- Ti<sub>4</sub>HfPb<sub>5</sub>O<sub>15</sub> [Cmm2], (010) slab: ML-r²SCAN+rVV10 surface energy 1.14 J/m²
- Fd-3m Lu2Ti2O7(100) on Fm-3m Cu(111), fit 2: ML-r²SCAN+rVV10 (remark: this method failed a lab check) work of separation per unit area 1.17 J/m²
- crystalline NbBeN<sub>2</sub> gate on Al<sub>2</sub>O<sub>3</sub>: ML-r2SCAN (remark: a learned potential made the glass; this method failed a lab check) metal gate effective work function 3.50 eV
- C9H12N4S2 [Fdd2]: an ML model of an optimally tuned hybrid with spin-orbit coupling estimated band gap E<sub>g</sub> 5.32 eV
- Ti3MnRh2Ga3 [Cm]: ML-r2SCAN estimated band gap E<sub>g</sub> 0.00 eV
- Li<sub>2</sub>FeSrP<sub>4</sub>O<sub>14</sub> [P1]: ML-r²SCAN+U conduction-band effective mass 15.2 m_0
- TiAl<sub>2</sub>Bi<sub>2</sub>SrO<sub>9</sub> [P3c1], Cu interstitial defect: an ML model of the study of a defect (r²SCAN, against HSE06's band edges) (remark: further charges may be stable) E<sub>form</sub> (mid-gap Fermi level, growth conditions favoring the defect) 3.23 eV
- a-SiO<sub>2</sub>/a-HfO<sub>2</sub> heterostructure with a ternary oxide interlayer of 50 cation% Tb and 50 cation% Ti: ML-r2SCAN (remark: a learned potential made the glass; this method failed a lab check; the HfO2 is largely crystalline) gate threshold voltage shift -0.205 V
- RhNb<sub>3</sub>B<sub>4</sub> [Pmm2]: ML-r2SCAN estimated band gap E<sub>g</sub> 0.00 eV
- amorphous gallium-silicon-sulfur (52 at.% Ga, 7 at.% Si and 41 at.% S): ML-r²SCAN+D3 (remark: a learned potential made the glass) estimated bandgap energy with band tails omitted 1.97 eV
- Ca in the Al matrix (T = 700 K): ML-r2SCAN grain-boundary segregation free energy ΔG<sub>seg</sub> -1.07 eV
- amorphous titanium-antimony (16 at.% Ti and 84 at.% Sb): ML-r²SCAN+rVV10 (remark: a learned potential made the glass) elastic modulus (E) 38.3 GPa
- MgCO<sub>3</sub> (magnesium carbonate) [R-3c], F-on-O substitution: ML-DD-RSH-CAM (remark: further charges may be stable) (0/1-) charge transition level above the VBM 7.24 eV
- RbSbOF4 [P4/m], (001) surface: ML-r²SCAN+rVV10 ionization potential (IP) 7.57 eV
- BaSe(100) [Fm-3m]/InP(111)A [F-43m] interface, coincidence cell 4: ML-r²SCAN+rVV10 with HSE06 band edges E<sub>v</sub>(BaSe) - E<sub>v</sub>(InP) -0.95 eV
- chalcopyrite silver gallium ditelluride, Ga antisite on the Ag site: ML-r²SCAN with HSE06 band edges (remark: further charges may be stable) (1+/0) charge transition level above the VBM 0.77 eV
- Bi<sub>2</sub>Ca<sub>4</sub>O<sub>9</sub> [R-3c], Ca antisite on the Bi site: ML-r²SCAN with HSE06 band edges (remark: further charges may be stable) (1+/0) charge transition level above the VBM 1.24 eV
- NbSc<sub>5</sub>Zr<sub>3</sub>N<sub>6</sub> [R-3m]: ML-r2SCAN incompressibility 169 GPa
- AuPdLa [P2<sub>1</sub>/c]: ML-r2SCAN formation energy per atom -0.88 eV atom⁻¹
- Cd(0001)/α-cristobalite-structured SiO<sub>2</sub>(101): ML-r²SCAN+rVV10 with HSE06 band edges Schottky barrier to the conduction band 3.33 eV
- Pt<sub>9</sub>U<sub>2</sub>Mg<sub>2</sub>La<sub>4</sub>Li [P2<sub>1</sub>]: ML-r2SCAN formation energy per atom -1.05 eV atom⁻¹
- NiHf(BO3)2 [R-3]: ML-r²SCAN+U and HSE06 high-frequency dielectric constant ε<sub>∞</sub> 3.51
- U3Nb3ZnN6 [Pnma], neutral N vacancy, N-rich: ML-r2SCAN defect formation enthalpy ΔH<sub>f</sub> 3.01 eV
- ZnGaBa<sub>2</sub> [P4mm]: ML-r2SCAN bare plasma frequency ω<sub>pl</sub> 2.93 eV
- KAuO<sub>2</sub>(001) [Pmmm]/GaN(111)A [F-43m] interface: ML-r²SCAN+rVV10 with HSE06 band edges E<sub>v</sub>(KAuO<sub>2</sub>) - E<sub>v</sub>(GaN) 1.03 eV
- monolayer GaTe on As(01-12): ML-r²SCAN+rVV10 with HSE06 band edges (remark: this method failed a lab check) Schottky barrier to the conduction band 0.82 eV
- HgZn<sub>8</sub>K<sub>3</sub> [P-42<sub>1</sub>m]: ML-r2SCAN formation energy per atom -0.02 eV atom⁻¹
- amorphous In53Ta24W23 oxide: ML-r2SCAN (remark: a learned potential made the glass) total dielectric constant (electronic + ionic) 15.9
- CaHgO<sub>2</sub> [R-3m]: ML-r2SCAN static dielectric constant 7.3
- Bi<sub>2</sub>BeO<sub>4</sub> [P4<sub>2</sub>/mbc]: ML-r2SCAN direction-averaged coefficient of linear thermal expansion (CLTE) at room temperature 8.8 ppm/°C
- Sn<sub>0.125</sub>Si<sub>0.875</sub>/Ge<sub>0.84375</sub>Si<sub>0.15625</sub> heterojunction on a (001) Si substrate: ML-HSE06 + SOC (remark: this method failed a lab check) E<sub>v</sub>(Si<sub>0.875</sub>Sn<sub>0.125</sub>) - E<sub>v</sub>(Si<sub>0.15625</sub>Ge<sub>0.84375</sub>) -0.39 eV
- Ag<sub>2</sub>Mg<sub>3</sub>La [P6/mmm]: ML-r²SCAN+rVV10 elastic shear modulus 24.8 GPa